Machine-learning estimates, not calculations

We ran ML-estimated r2SCAN+rVV10 on Fm-3m SrSe(100) on F-43m AlSb(110) and found that its work of separation is 0.34 J m-2. When P42/mnm MoO2(100) on Fd-3m ScNi2(111) is calculated with ML-estimated r2SCAN+rVV10, the work of separation is 3.16 J m-2. When Pbam Y4C5(010) on Cmcm ZrSi(001) is calculated with ML-estimated r2SCAN+rVV10, the work of separation is 2.65 J m-2. When Cu3Au-type PaIr3 (110) on a cubic TiPtGe (110) substrate is calculated with ML-estimated r2SCAN+rVV10 (remark: this method failed a lab check: work of separation), the work of separation is 4.57 J m-2.